The following values are all machine-learning estimates of the named functional's results, rather than calculations or measurements. Some random noise has been added.

Applied to substitutional Zn on the Si site at the interface that Si(110) forms with LaSn3 (relaxed from COD 5910073) (remark: an idealized interface), ML-predicted r2SCAN gives the interface segregation energy (referenced to the dopant inside the semiconductor, negative if the best interface site attracts it) as -3.1 eV.
We consider Ag(111) bonded to sinoite-type Si2N2O(010) with F at a dose of 8.1e14 cm^-2 in between (remark: this method failed its lab check), for which the ML-predicted r2SCAN+rVV10 relaxed adhesion energy (work per area to split the interface, minimized over which surface keeps the impurity) is 1.73 J/m².
Turning to the Ni(001)-on-TiO2(110) (rutile structure) interface carrying a sheet density of 1.2e15 O atoms per cm² (remark: not checked against measurements), the ML-predicted r2SCAN work of separation amounts to 0.8 J/m2.
Checked the ML-predicted r2SCAN bulk-to-interface transfer energy (dopant energy at the best interface site minus that in the semiconductor) for a single Nb interstitial at an interface site in the PtIn2/Si(001) stack (remark: an idealized interface) and got about -2.0 eV.
Entry for Ga on the Si sublattice at the interface of SiGe(110) with an overlayer of Co (remark: an idealized interface): ML-predicted r2SCAN energy of segregation (dopant at the optimal interface site minus dopant in the semiconductor) = 0.02 eV.
The relaxed work of separation obtained with ML-predicted r2SCAN+rVV10 for the NiAl(110)/HfO2(111) (baddeleyite structure) boundary decorated with C at an areal density of 13.7 nm^-2 (remark: this method failed a lab check: a work of adhesion's change between two substrates) is 0.43 J/m².
